ML estimates for known or invented materials (not first-principles results):

With ML-r2SCAN with HSE06's shift, we obtain for Sb14P13Se73 glass (remark: a learned potential made the glass; this method failed a lab check) an estimated Tauc gap of 1.36 eV. With ML-r2SCAN with HSE06's shift, we obtain for In25Te26Se49 glass (remark: a learned potential made the glass; this method failed a lab check) an estimated Tauc gap of 0.99 eV.